A fitted model's guesses:

Crystal  Space group  Theory  ħω of the lowest plasmon [eV]
LaInSn2  I-42m  ML-r²SCAN  12.7
YTi$_8$V$_4$Ni$_3$N$_4$  P4/mmm, No. 123  ML-r²SCAN  13.8
ZrCu$_3$In$_2$  P6/mmm, No. 191  ML-r²SCAN  13.0
Zr$_8$Ni$_3$Pt$_4$Au  Amm2, No. 38  ML-r²SCAN  14.3